Estimates, from a fitted model

# ML-estimated enthalpy of formation [eV/atom]; ML-estimated thermal expansion coefficient [×10⁻⁶ K⁻¹]; ML-estimated Debye temperature [K]
Ti2S3, -1.6 14 453
CuF, -1.2 10 233
Mg2C, -0.06 11 795
Cl6DyK3, -2.4 32 194
Mo4Cu3Sm4Sb6O32, -2.1 7.5 362
As3Se4, -0.16 26 174
Br0.9Cl0.1FSr, -3.4 25 256
TiLa6Te3I9, -1.7 21 140
Mo9I2, 0.03 9 278
BiCd3Cl9, -1.2 24 168
KNaSnTeS2, -0.9 25 177
HfF2, -3.1 11 313
HoRbF4, -4.0 18 276
ZnAsH3O5 (P-1, triclinic), -1.4 14 358
N3Al5, -1.0 9 751
FeMg0.1165Cd2.2135, 0.09 21 234
PdPb (P6/mmm), -0.36 16 174
Au1.8Ag0.2Pb, -0.03 19 137
Pr6Tb2Ge3I12, -1.5 21 155
MgBr3, -1.4 31 165
Ca10CoSi7, -0.56 15 386
BiS0.9Se0.1I, -0.40 22 136
InK5F8, -3.0 29 293
RhCd, -0.17 12 289